ML-r2SCAN gives the (111) surface of MoNb22C6 (space group Fm-3m) an adsorption energy of C by r2SCAN of 0.21 eV.
ML-r2SCAN with hybrid band edges predicts that a-Al0.5Sc0.5S0.91N0.39/InGaAs2 (remark: a learned potential made the glass; this method failed a lab check) has an electron barrier of 2.04 eV.